Machine-learning estimates, not calculations

rhombohedral RbDyO2(10-14) covered by hexagonal Sr(10-11) | ML-r²SCAN+rVV10 (remark: this method failed a lab check: work of separation) | work of separation W_sep 0.87 J/m^2
orthorhombic RuP2(010) covered by loellingite FeAs2(001) | ML-r²SCAN+rVV10 | work of separation W_sep 2.82 J/m^2
body-centered tetragonal In(101) covered by trigonal TiSe2(0001) | ML-r²SCAN+rVV10 | work of separation W_sep 0.62 J/m^2
orthorhombic MoO3(100) covered by tetragonal Ta2Se(001) | ML-r²SCAN+rVV10 (remark: this method failed a lab check: work of separation) | work of separation W_sep 0.41 J/m^2